Properties predicted by machine learning for known or invented materials.

Calculations on Hf$_{0.41}$Al$_{0.35}$Zr$_{0.24}$O$_{1.82}$ glass with ML-r2SCAN+rVV10 (remark: a learned potential made the glass) yield an energy of formation ΔE$_{f}$ of -3.6 eV/atom.
With ML-DFT-r2SCAN, we obtain for tetragonal Ag$_{2}$CuInSe$_{4}$ in I$\bar{4}$ a bulk modulus B$_{0}$ of 59 GPa.
Calculations on orthorhombic Sn$_{3}$C$_{2}$Se in Amm2 with ML-DFT-r2SCAN yield a bulk modulus B$_{0}$ of 51 GPa.
With ML-DFT-r2SCAN, we obtain for monoclinic Ag$_{3}$AuO$_{3}$ in P2$_{1}$/m an E$_{form}$ of -0.2 eV/atom.